# Estimates from a network trained on simulations for materials that may not exist (not simulated directly)

Task: estimate the ML-r2SCAN meta-GGA result for tetragonal Pb₃Si₂B₆O₁₆ (P-42₁c) (remark: without LO-TO splitting).
Answer: top optical phonon 1279 cm-1

Task: estimate the ML-r²SCAN+rVV10 with HSE06 band edges result for Bi₂O₃ (−101) with an Ag (001) overlayer.
Answer: electron barrier 1.43 eV

Task: estimate the ML model of a dielectric-dependent hybrid with spin–orbit coupling result for LaScO3/BaTiO3 on SrHf0.25Ti0.75O3(001) (remark: this method failed a lab check).
Answer: electron barrier from the first layer into the second -2.82 eV

Q: What does ML-r²SCAN+rVV10 give for orthorhombic As₂B₃O₃TeI (Fmmm)?
A: The bulk modulus is 31.1 GPa.

Task: estimate the ML-r²SCAN+rVV10 result for monoclinic C₄H₃N₃ (Pc).
Answer: hole mass 6.3 m_e

Q: What does ML-r2SCAN meta-GGA give for a dilute Fe impurity in Rh?
A: The heat of solution from its element is -0.39 eV.

Task: estimate the ML-r²SCAN+rVV10 result for B2 ErMg (110) on cubic TiCoSb (100) (remark: this method failed a lab check).
Answer: work of separation 2.57 J/m²

Task: estimate the ML-r²SCAN+U result for tetragonal SrCaMgO₄ (I4mm).
Answer: predicted band gap 2.15 eV

Task: estimate the ML-r2SCAN meta-GGA result for largely disordered Al in contact with a-ZrO₂ (remark: a learned potential made the glass; this method failed a lab check).
Answer: effective work function 3.63 eV

Q: What does ML-r²SCAN with hybrid band edges give for the InAs–a-Ta₀.₆Si₀.₄O₁.₆₇N₀.₄₂ interface (remark: a learned potential made the glass; this method failed a lab check)?
A: The electron barrier is 2.65 eV.

Task: estimate the ML-r²SCAN+rVV10 result for Hf₃₂.₂Al₁.₃O₆₆.₄ glass (remark: a learned potential made the glass).
Answer: density 9.35 g/cm³

Task: estimate the ML-r2SCAN meta-GGA result for Mn in Pt at 500 K.
Answer: free energy of segregation to grain boundaries 0.09 eV